Predictions of a model fitted to DFT for possibly hypothetical materials:

InTe(100) [Fm-3m] on top of GaAs(110) [F-43m] | ML-r²SCAN+rVV10 | interfacial dipole -0.30 eV